| Compound | Symmetry | System | Functional | Remark | Result |
|---|---|---|---|---|---|
| Pb₂Sc₄TiO₁₂ | P1̄ | lead self-interstitial, at the allowed chemical potentials that minimize its formation energy | ML-r²SCAN with HSE06 band edges | further charges may be stable | formation energy ΔE_f with the Fermi level at the center of the bandgap 2.70 eV |
| SrCa2O3 | P-3m1 | interstitial S | an ML model of the study of a defect (r²SCAN, against HSE06's band edges) | further charges may be stable | defect formation energy at mid-gap under the most favorable growth conditions 4.36 eV |
| CaLaAsTe | R3m | arsenic-site oxygen, at the allowed chemical potentials that minimize its formation energy | ML-r²SCAN+rVV10 with HSE06 band edges | further charges may be stable | formation energy ΔE_f with the Fermi level at the center of the bandgap 0.30 eV |
| Cd2Ti3O8 | P63mc | interstitial Ti, in the growth that favours it most | ML-r²SCAN with HSE06 band edges | further charges may be stable | formation energy ΔE_f with the Fermi level at the center of the bandgap -2.31 eV |